Estimates for ideal, clean interfaces

We ran ML-estimated r²SCAN+rVV10 on YRh2(100) on ZrRh3(110) and found that its work of separation is 3.9 J/m².

We ran ML-estimated r²SCAN+rVV10 on Cmcm HfSi2(001) on Fm-3m ThN(111) and found that its work of separation is 2.8 J/m².

When the Ti-terminated Ti3SiC2(0001)/Fe(110) interface is calculated with ML-estimated r²SCAN+rVV10 (remark: this method has passed no lab check, and failed one on pairs that react), the work of separation is 4.7 J/m².

When the C49-structured TiSi2(010)/Mo(110) interface is calculated with ML-estimated r²SCAN+rVV10 (remark: this method has passed no lab check, and failed one on pairs that react), the work of separation is 4.4 J/m².

We ran ML-estimated r²SCAN+rVV10 on the Sn-terminated Zr2SnC(0001)/Cd(0001) interface (remark: this method has passed no lab check, and failed one on pairs that react) and found that its work of separation is 1.3 J/m².

We ran ML-estimated r²SCAN+rVV10 on LaCd(100) on Pd20Te7(01-12) and found that its work of separation is 3.2 J/m².

We ran ML-estimated r²SCAN+rVV10 on P6/mmm HfB2(0001) on P-31m Ta2N(10-10) and found that its work of separation is 4.5 J/m².

We ran ML-estimated r²SCAN+rVV10 on NbIr(110) on ZnAl2O4(100) (remark: this method failed a lab check: work of separation) and found that its work of separation is 3.5 J/m².

When Co2MnSi(211) on SrTiO3(100) is calculated with ML-estimated r²SCAN+rVV10 (remark: this method failed a lab check: work of separation), the work of separation is 1.7 J/m².

We ran ML-estimated r²SCAN+rVV10 on HoTl(110) on ZrW2(100) and found that its work of separation is 3.4 J/m².

When BeSe(100) on Bi12GeO20(100) is calculated with ML-estimated r²SCAN+rVV10, the work of separation is 1.6 J/m².

When Os(0001) on PtS2(0001) is calculated with ML-estimated r²SCAN+rVV10 (remark: this method failed a lab check: work of separation), the work of separation is 1.6 J/m².

We ran ML-estimated r²SCAN+rVV10 on tetragonal YSi2(001) on NaYS2(10-14) (remark: this method failed a lab check: work of separation) and found that its work of separation is 0.8 J/m².

We ran ML-estimated r²SCAN+rVV10 on Ni3S2(01-12) on SmRh(110) and found that its work of separation is 2.7 J/m².

When YPd3(100) on Au(100) is calculated with ML-estimated r²SCAN+rVV10, the work of separation is 3.6 J/m².

We ran ML-estimated r²SCAN+rVV10 on BaZrO3(100) on PdSe2(001) and found that its work of separation is 0.7 J/m².

When P63/mmc Ti(0001) on Pnma BaI2(001) is calculated with ML-estimated r²SCAN+rVV10 (remark: this method failed a lab check: work of separation), the work of separation is 1 J/m².

We ran ML-estimated r²SCAN+rVV10 on In2O3(100) on Ba2HfS4(001) and found that its work of separation is 1.2 J/m².

We ran ML-estimated r²SCAN+rVV10 on I-42d CdSiAs2(110) on P-3m1 CaMg2Sb2(0001) and found that its work of separation is 0.7 J/m².

When BaPbO3(110) on TcP3(100) is calculated with ML-estimated r²SCAN+rVV10, the work of separation is 2.3 J/m².

We ran ML-estimated r²SCAN+rVV10 on ZrTe(11-20) on PtSe2(0001) and found that its work of separation is 1.1 J/m².

We ran ML-estimated r²SCAN+rVV10 on BaAg2(112) on BaAgP(10-10) (remark: this method failed a lab check: work of separation) and found that its work of separation is 1.1 J/m².

When TaTe2(20-1) on La2O2Te(101) is calculated with ML-estimated r²SCAN+rVV10 (remark: this method failed a lab check: work of separation), the work of separation is 0.7 J/m².

We ran ML-estimated r²SCAN+rVV10 on P6/mmm MgB2(10-10) on Pbcn Mo2C(101) and found that its work of separation is 5.7 J/m².

When Fm-3m Al(100) on P63/mmc Sr(10-10) is calculated with ML-estimated r²SCAN+rVV10, the work of separation is 1.5 J/m².

When NdZn(100) on Ba3SiO5(001) is calculated with ML-estimated r²SCAN+rVV10 (remark: this method failed a lab check: work of separation), the work of separation is 1.2 J/m².

We ran ML-estimated r²SCAN+rVV10 on CuSe2(001) on t-ZrO2(100) (remark: this method failed a lab check: work of separation) and found that its work of separation is 0.5 J/m².

When LaTe(100) on ZnSnO3(11-20) is calculated with ML-estimated r²SCAN+rVV10 (remark: this method failed a lab check: work of separation), the work of separation is 2.5 J/m².

When ScAl3(110) on Ta2Se(001) is calculated with ML-estimated r²SCAN+rVV10, the work of separation is 0.9 J/m².

When P-3m1 Ba5Ta4O15(0001) on P63/mmc WSe2(0001) is calculated with ML-estimated r²SCAN+rVV10, the work of separation is 0.4 J/m².

We ran ML-estimated r²SCAN+rVV10 on LiPd(10-10) on YbSi2(11-20) and found that its work of separation is 2.8 J/m².

When Ho(10-11) on Be(0001) is calculated with ML-estimated r²SCAN+rVV10, the work of separation is 2.9 J/m².